Surrogate-model predictions

Task: estimate the ML-HSE06 result for Hf at the Mg position paired with Ga at the Mg position in MgO (remark: shallow levels aren't counted).
Answer: transition level ε(+1/0) measured from the VBM 5.68 eV

Task: estimate the surrogate HSE06 result for La at the Hf position paired with Fe at the Hf position in zircon-type HfSiO4 (remark: shallow levels aren't counted).
Answer: transition level ε(−2/−3) measured from the VBM 4.66 eV

Task: estimate the surrogate HSE06 result for Ag on Hf's site next to Si on O's site in monoclinic HfO2 [P21/c] (remark: shallow levels aren't counted).
Answer: transition level ε(−4/−5) measured from the VBM 4.34 eV

Q: What does estimated HSE06 give for Ti at the Zr position paired with Al at the Zr position in ordered Hf0.5Zr0.5O2 [#7] (an ordered alloy) (remark: shallow levels aren't counted)?
A: The transition level ε(+1/0) measured from the VBM is 0.72 eV.

Q: What does ML-predicted HSE06 give for vanadium in an interstitial position paired with Cd at the B position in h-BN [#194] (remark: shallow levels aren't counted)?
A: The transition level ε(+1/0) measured from the VBM is 3.49 eV.

Q: What does estimated HSE06 give for Ti at the Si position paired with Na at the Si position in 4H-SiC (remark: shallow levels aren't counted)?
A: The transition level ε(−2/−3) measured from the VBM is 1.99 eV.

Task: estimate the ML-predicted HSE06 result for Ta on Be's site next to Zr on Be's site in wurtzite BeO [P63mc] (remark: shallow levels aren't counted).
Answer: transition level ε(−3/−4) measured from the VBM 9.44 eV

Task: estimate the ML-predicted HSE06 result for Fe in an interstitial position paired with a C interstitial in cubic diamond (C) (remark: shallow levels aren't counted).
Answer: transition level ε(+1/0) measured from the VBM 2.64 eV

Q: What does ML-predicted HSE06 give for Li in an interstitial position paired with Fe in an interstitial position in Si (remark: shallow levels aren't counted)?
A: The transition level ε(+2/+1) measured from the VBM is 0.31 eV.

Task: estimate the ML-HSE06 result for Cu at the Zn position paired with C at the Se position in ZnSe (remark: shallow levels aren't counted).
Answer: transition level ε(−1/−2) measured from the VBM 1.25 eV

Q: What does ML-HSE06 give for vanadium in an interstitial position paired with Zn on a lattice site in Ge (remark: shallow levels aren't counted)?
A: The transition level ε(+1/0) measured from the VBM is 0.08 eV.

Task: estimate the ML-HSE06 result for H in an interstitial position paired with Ga at the La position in rhombohedral LaAlO3 [#167] (remark: shallow levels aren't counted).
Answer: transition level ε(+2/+1) measured from the VBM 0.05 eV

Task: estimate the ML-HSE06 result for a Ga-site vacancy paired with Mg at the Ga position in GaP (remark: shallow levels aren't counted).
Answer: transition level ε(−2/−3) measured from the VBM 1.18 eV

Q: What does ML-predicted HSE06 give for Cl in an interstitial position paired with Hf at the Zr position in m-ZrO2 (remark: shallow levels aren't counted)?
A: The transition level ε(+2/+1) measured from the VBM is 0.51 eV.

Q: What does estimated HSE06 give for C in an interstitial position paired with Hf at the Al position in theta-Al2O3 [#12] (remark: shallow levels aren't counted)?
A: The transition level ε(+2/+1) measured from the VBM is 2.27 eV.

Task: estimate the surrogate HSE06 result for Al on Si's site next to Ba on Ge's site in zinc-blende SiGe [F-43m] (an ordered alloy) (remark: shallow levels aren't counted).
Answer: transition level ε(+2/+1) measured from the VBM 0 eV

Task: estimate the estimated HSE06 result for K in an interstitial position paired with Cu in an interstitial position in α-quartz SiO2 (remark: shallow levels aren't counted).
Answer: transition level ε(+3/+2) measured from the VBM 0.94 eV

Q: What does ML-estimated HSE06 give for Re at the Ga position paired with Cu at the Ga position in monoclinic Ga2O3 (remark: shallow levels aren't counted)?
A: The transition level ε(+2/+1) measured from the VBM is 1.64 eV.

Task: estimate the ML-HSE06 result for Cl on N's site next to Sc on Al's site in wurtzite AlN [P63mc] (remark: shallow levels aren't counted).
Answer: transition level ε(+1/0) measured from the VBM 4.78 eV

Q: What does ML-estimated HSE06 give for Mg at the Sn position paired with In at the Sn position in cassiterite (SnO2) (remark: shallow levels aren't counted)?
A: The transition level ε(0/−1) measured from the VBM is 1.02 eV.

Q: What does ML-predicted HSE06 give for Ti at the Ga position paired with Cu at the Ga position in GaSb (remark: shallow levels aren't counted)?
A: The transition level ε(0/−1) measured from the VBM is 0.05 eV.

Q: What does ML-HSE06 give for Fe in an interstitial position paired with Zr at the Y position in cubic Y2O3 (remark: shallow levels aren't counted)?
A: The transition level ε(+2/+1) measured from the VBM is 3.42 eV.

Task: estimate the ML-predicted HSE06 result for La at the Ga position paired with As at the N position in GaN (remark: shallow levels aren't counted).
Answer: transition level ε(+1/0) measured from the VBM 0.77 eV

Q: What does ML-predicted HSE06 give for Mn in an interstitial position paired with I at the O position in rutile TiO2 (remark: shallow levels aren't counted)?
A: The transition level ε(+5/+4) measured from the VBM is 1.02 eV.

Task: estimate the ML-HSE06 result for a Ge-site vacancy paired with Ca at the Ge position in hexagonal GeO2 (remark: shallow levels aren't counted).
Answer: transition level ε(+1/0) measured from the VBM 1.18 eV